# Values estimated by a neural network for materials that may not exist (not first-principles results)

## cubic BaO(100) deposited on rhombohedral CaGa₂As₂(112̄0)
ML-r²SCAN+rVV10 results
remark: this method failed a lab check
W_sep: 0.78 J m⁻²

## cubic CuCl(110) deposited on tetragonal GeO₂(110)
ML-r²SCAN+rVV10 results
remark: this method failed a lab check
W_sep: 0.59 J m⁻²

## P42/mnm NiF2(100) on I-42d MgGeAs2(110)
ML-r²SCAN+rVV10 results
remark: this method failed a lab check
W_sep: 1.14 J m⁻²

## hexagonal Zr(101̄0) deposited on cubic ZrRh₃(111)
ML-r²SCAN+rVV10 results
remark: this method failed a lab check
W_sep: 4.73 J m⁻²

## orthorhombic AlGaN₂(010) [wurtzite (10-10)] deposited on rock-salt ThP(100)
ML-r²SCAN+rVV10 results
remark: this method failed a lab check
W_sep: 1.79 J m⁻²

## tetragonal SnO(001) deposited on tetragonal TmOI(001)
ML-r²SCAN+rVV10 results
remark: this method failed a lab check
W_sep: 0.22 J m⁻²

## cubic ZrC(100) deposited on c-BN(110)
ML-r²SCAN+rVV10 results
remark: this method failed a lab check
W_sep: 0.94 J m⁻²

## rhombohedral Ti₂O₃(011̄2) deposited on fcc Cu(111)
ML-r²SCAN+rVV10 results
remark: this method failed a lab check
W_sep: 1.65 J m⁻²

## cubic BAs(110) deposited on tetragonal FePt(100)
ML-r²SCAN+rVV10 results
remark: this method failed a lab check
W_sep: 2.78 J m⁻²

## cubic SrCl₂(111) deposited on orthorhombic RuGa₂(010)
ML-r²SCAN+rVV10 results
remark: this method failed a lab check
W_sep: 0.46 J m⁻²

## Heusler Co₂FeGa(100) deposited on tetragonal HfO₂(100)
ML-r²SCAN+rVV10 results
remark: this method failed a lab check
W_sep: 1.98 J m⁻²

## Pm-3m SrTiO3(100) on Fd-3m MgRh2O4(100)
ML-r²SCAN+rVV10 results
remark: this method failed a lab check
W_sep: 2.33 J m⁻²

## cubic ZrN(100) deposited on rhombohedral Ba₂BiSbO₆(101̄4), lattice match 2
ML-r²SCAN+rVV10 results
remark: this method failed a lab check
W_sep: 2.09 J m⁻²

## F-43m AlAs(110) on Fm-3m TmN(100)
ML-r²SCAN+rVV10 results
remark: this method failed a lab check
W_sep: 0.80 J m⁻²

## cubic GaP(110) deposited on cubic FeSi(100)
ML-r²SCAN+rVV10 results
remark: this method failed a lab check
W_sep: 1.90 J m⁻²

## fcc Au(110) deposited on orthorhombic Zn₂SnO₄(001) [spinel (100)]
ML-r²SCAN+rVV10 results
remark: this method failed a lab check
W_sep: 1.28 J m⁻²